Machine-learning estimates, not calculations

We ran ML-HSE06 on As(i)^+3 in HfO2 (space group Pca21) (polar orthorhombic) and found that its activation energy for migration is 2.27 eV.

We ran estimated r2SCAN on migration of interstitial Sn in CaF2 (space group Fm-3m) (fluorite-type, charge +4) and found that its migration energy is 2.83 eV.

We ran surrogate HSE06 on the La_Zr-V_Si pair in zircon-type ZrSiO4 (remark: shallow levels aren't counted) and found that its transition level above valence band (+1/0) is 0.51 eV.

We ran estimated HSE06 on a complex of a Sn atom occupying a Si site and Zn substituting for C in 4H-SiC (remark: shallow levels aren't counted) and found that its location of ε(0/-1) above the valence band edge is 1.35 eV.

We ran surrogate r2SCAN on interstitial La, q = +3 in BN (space group F-43m) (zinc-blende) and found that its activation energy for migration is 3.05 eV.

We ran ML-predicted HSE06 on a Cu_i interstitial next to interstitial O in silicon and found that its energy gain upon Cu_i(+1) + O_i(0) → Cu_i–O_i(+1) is 0.28 eV.

We ran ML-HSE06 on a complex of an interstitial O atom and Be at a site normally held by Si at nearest-neighbour separation in β-Si3N4 and found that its E_B (neutral) is 1.7 eV.

When a carbon atom at an interstitial site next to a Cl_i interstitial in alpha-Al2O3 (space group R-3c) is calculated with estimated HSE06, the fixed-charge binding energy for C_i(+4) + Cl_i(+1) → C_i–Cl_i(+5) is -0.86 eV.